{"compound": "Ba2BiNbO6", "space_group": "No. 12", "method": "ML-r2SCAN meta-GGA", "m_h* [m₀]": 0.5}
{"compound": "YbAl5Ge2Rh", "space_group": "No. 11", "method": "ML-r2SCAN meta-GGA", "mean linear CTE at room temperature [10⁻⁶/K]": 11}
{"compound": "Ni5PtBe4Zn3(001)", "space_group": "No. 107", "method": "ML-RPBE", "DFT-RPBE adsorption energy E_ads of N [eV]": 0.8}
{"compound": "Sr12Zr7Ti2N20", "space_group": "No. 8", "system": "temperature: 300", "method": "ML-r2SCAN meta-GGA", "average lattice thermal conductivity κ_L at room temperature without isotope scattering (Boltzmann transport equation, r2SCAN) [W/mK]": 2.8}
{"compound": "β-(Al0.25Y0.75)2O3/β-Al0.75In0.25GaO3, (010) orientation, at the in-plane lattice constant of β-Ga2O3", "method": "an ML model of a dielectric-dependent hybrid with spin–orbit coupling", "remark": "this method failed a lab check", "conduction band lineup (β-Al0.75In0.25GaO3 measured from β-Al0.5Y1.5O3) [eV]": -1.5}
{"compound": "Y3Pt2Mg9(110)", "space_group": "No. 71", "method": "ML-r2SCAN meta-GGA", "γ_surf [J/m^2]": 1.0}
{"compound": "amorphous P75B16C9", "method": "ML-r2SCAN meta-GGA", "remark": "a learned potential made the glass; the modulus is about 15% above a fully relaxed glass's", "tensile modulus [GPa]": 71}
{"compound": "CaCd2Te3", "space_group": "Cc", "method": "ML-HSE06 with spin-orbit coupling where it matters, averaged at 300 K, over all directions", "HSE06 mean hole effective mass m_h* [m₀]": 1.1}
{"compound": "Hf4In6N5O2", "space_group": "No. 164", "method": "ML-r2SCAN meta-GGA", "electrical resistivity at 300 K [μΩ·cm]": 23}
{"compound": "AgZr4N3", "space_group": "No. 166", "method": "ML-HSE06 hybrid DFT", "predicted E_g [eV]": 0.0}
{"compound": "F-43m GaP(110)/P6_3/mmc WSe2(0001) interface", "method": "ML-r2SCAN+rVV10", "remark": "this method failed a lab check", "work per unit area to separate the interface into two free surfaces [J/m^2]": 0.3}
{"compound": "Li4Sr3La5O12(010)", "space_group": "No. 6", "method": "an ML model of the study of adsorption in HSE06 (starting from r2SCAN's structures)", "hydrogen adsorption energy calculated with the HSE06 hybrid functional [eV]": -0.8}
{"compound": "Al4ZnRu3", "space_group": "No. 47", "method": "ML-r2SCAN meta-GGA", "shear modulus μ [GPa]": 108}
{"compound": "P4_2/mcm AgTaF6(001)/Fd-3m Ge(100) interface", "method": "ML-r2SCAN+rVV10 with HSE06 band edges", "valence band lineup (AgTaF6 measured from Ge) [eV]": -3.6}
{"compound": "Cu(111) on Ga2O3(01−12) (corundum structure)", "method": "ML-r2SCAN+rVV10 with HSE06 band edges", "n-type SBH [eV]": 1.4}
{"compound": "Co3Au", "space_group": "No. 221", "system": "Co–Au antisite pair, charge: 0", "method": "ML-r2SCAN meta-GGA", "defect formation energy E_form of a closely spaced antisite pair [eV]": 0.2}
{"compound": "Ba9Sr3V8Se32", "space_group": "No. 4", "method": "ML-r2SCAN meta-GGA", "average lattice thermal conductivity κ_L at room temperature without isotope scattering (Boltzmann transport equation, r2SCAN) [W/mK]": 0.4}
{"compound": "CoSi3P3S", "space_group": "R-3", "system": "(0001) surface, from the bulk band edges", "method": "ML-r2SCAN meta-GGA", "IP [eV]": 5.5}
{"compound": "KYP2S6", "space_group": "No. 2", "system": "sulfur-on-potassium antisite", "method": "ML-r2SCAN+rVV10 with HSE06 band edges", "remark": "further charges may be stable", "(0/+) thermodynamic transition level above the valence band edge [eV]": 1.2}
{"compound": "Ag5VO5(110)", "space_group": "No. 12", "system": "from the bulk band edges", "method": "ML-HSE06 hybrid DFT", "IP [eV]": 6.0}
{"compound": "Ti5Fe6(021)", "space_group": "No. 65", "method": "ML-r2SCAN meta-GGA", "vacuum work function [eV]": 3.6}
{"compound": "InGaSb (In content 18.75%)/InAsSb (Sb content 6.25%), (001) orientation, at the in-plane lattice constant of InP0.9375Sb0.0625", "method": "ML-HSE06 with spin–orbit coupling", "remark": "this method failed a lab check", "valence band lineup (In0.1875Ga0.8125Sb measured from InAs0.9375Sb0.0625) [eV]": 0.7}
{"compound": "InGaAs (In content 31.25%)/AlAsP (P content 12.5%), (110) orientation, at the in-plane lattice constant of Ge", "method": "ML-HSE06 with spin–orbit coupling", "remark": "this method failed a lab check", "conduction band lineup (AlAs0.875P0.125 measured from In0.3125Ga0.6875As) [eV]": 0.3}
{"compound": "VPd5Au2", "space_group": "No. 139", "method": "ML-r2SCAN meta-GGA", "predicted E_g [eV]": 0.0}